Task: estimate the ML-r2SCAN+rVV10 with HSE06 band edges result for R-3m Sb(0001) on Immm Sr2PdO3(001) (remark: this method failed a lab check).
Answer: E_c − E_F at the interface 1.02 eV

Q: What does ML-r2SCAN+rVV10 with HSE06 band edges give for Pm-3m LaPd3(111) on Cmc21 Si2N2O(010) (remark: this method failed a lab check)?
A: The E_c − E_F at the interface is 4.21 eV.

Q: What does ML-r2SCAN+rVV10 with HSE06 band edges give for a NdZn(110) contact on MnO(100) (remark: this method failed a lab check; 4f levels left out)?
A: The E_c − E_F at the interface is 0.83 eV.

Task: estimate the ML-r2SCAN+rVV10 with HSE06 band edges result for an Au(111) contact on CuAlSe2(110) (remark: this method failed a lab check).
Answer: E_c − E_F at the interface 1.29 eV